Output of a DFT surrogate for possibly hypothetical materials (not first-principles results):

- LaAlxSc1−xO3 (x = 0.75)/LaAlxGa1−xO3 (x = 0.25) heterostructure on a (001) LaAlO3 substrate: an ML model of a dielectric-dependent hybrid+SOC (remark: this method failed a lab check) valence band offset (first layer relative to the second layer) 0.0 eV
- orthorhombic MgZnO2 (space group Pmc21), Fe_Mg: ML-r²SCAN with HSE06 band edges (remark: further charges may be stable) transition level ε(+1/0) measured from the VBM 3.3 eV